Task: estimate the ML-r²SCAN shifted to the HSE06 gap result for Na4CrO5 (No. 79).
Answer: RI at 589 nm 2.17

Task: estimate the ML-DFT-r2SCAN result for Sc3Rh2Al (No. 65).
Answer: single-crystal elastic constant C44 60.9 GPa

Task: estimate the ML-DFT-r2SCAN result for TaCrMoRh (No. 189).
Answer: transport spin polarization -9 %

Q: What does ML-DFT-r2SCAN give for SrAl2As2O7 (No. 155) (absolute temperature 300 K)?
A: The thermal diffusivity α (lattice only) is 2.32 mm²/s.

Task: estimate the ML-r²SCAN shifted to the HSE06 gap result for BaSrIn2Se5 (No. 14).
Answer: static index of refraction (electronic only) 2.49

Q: What does ML-DFT-r2SCAN give for NbCrHf2 (No. 123)?
A: The position of the lowest plasmon resonance is 16.4 eV.

Task: estimate the ML-r²SCAN+rVV10 result for Pb2RuC18H18Br6 (No. 2).
Answer: V/N 12.5 Å³/atom

Task: estimate the ML-DFT-r2SCAN result for Zr14TiNb7Al48Sn2 (Cm).
Answer: min. plasma freq. 2.09 eV

Task: estimate the ML-r²SCAN+U result for LuO2 (No. 166) (absolute temperature 300 K).
Answer: C_V per unit volume 2.67 MJ/(m³ K)

Task: estimate the ML-DFT-r2SCAN result for LaAu(CO3)2 (No. 15).
Answer: electron-polaron mass m_pol 4.1 m0

Task: estimate the ML-r²SCAN+rVV10 result for a TaN(10-11) (P-62m)/tetragonal CuInS2(101) stack.
Answer: interfacial dipole -0.99 eV

Q: What does ML-DFT-r2SCAN give for NaFe2RhH8 (No. 164)?
A: The energy spacing of the two uppermost valence bands is 0.014 eV.